Machine-learned estimates follow: all values approximate what the named method would give, and none is a calculation or measurement. Some random noise has been added.

For Cl at an interstitial site in the interfacial region of lead (fcc)/SiGe(001) (remark: an idealized interface), we find the ML-estimated DFT (r2SCAN) bulk-to-interface segregation energy to be about -4.2 eV.
Note on an overlayer of Pt3Sn(111) on calcium fluoride (111) with S at 0.58 monolayer coverage at the buried interface (remark: this method failed a lab check: a work of adhesion's change between two substrates): relaxed separation work (lower of the values for leaving the impurity on the film or on the substrate) with ML-estimated r²SCAN+rVV10 is 0.4 J/m^2.
Property: relaxed separation work; system: ruthenium(0001) deposited over 3/4 ML of O on corundum-type indium oxide (0001) (remark: not checked against measurements); ML-estimated DFT (r2SCAN) value: about 0.3 J/m^2.
For interstitial O where a-Sc0.9Al0.1O1.5 meets silicon(001) (remark: an idealized interface; a learned potential made the glass), the segregation energy (dopant energy at the best interface site minus that inside the semiconductor) at the ML-estimated DFT (r2SCAN) level of theory is -0.60 eV.
In the case of a complex of the vanadium interstitial and carbon incorporated on the oxygen sublattice in quartz (SiO2) (P3221), the binding energy Eb for neutral defects (> 0 is attractive) from ML-estimated hybrid DFT (HSE06) is about 6.1 eV.
For silver(111) on Ta-terminated tungsten carbide-type tantalum nitride (10-11) with F at 1.8 atoms per nm² between them (remark: this method has passed no lab check, and failed one on pairs that react), the work of separation after relaxation at the ML-estimated r²SCAN+rVV10 level of theory is 2.26 J/m^2.
We report the ML-estimated hybrid DFT (HSE06) pair binding energy (neutral defects, > 0 is attractive) for the complex formed by Pt in an interstitial position and Ru in an interstitial position in wurtzite AlN as about 2.3 eV.
If ML-estimated hybrid DFT (HSE06) is used for the (Ba_La + O_i) complex in rhombohedral LaAlO3 (R-3c), the resulting complex binding energy (neutral defects, positive = bound) is about 0.59 eV.
Estimated minimum segregation energy (interface minus semiconductor interior, at the most favourable site) for the Ti_i defect at the Hf5Ge3/silicon(111) interface (remark: an idealized interface) (ML-estimated DFT (r2SCAN)): about -2.5 eV.
The ML-estimated DFT (r2SCAN) energy of segregation (dopant at the optimal interface site minus dopant in the semiconductor) for the O_i defect at the interface of Sc2Pt on silicon(001) (remark: an idealized interface) is -2.1 eV.
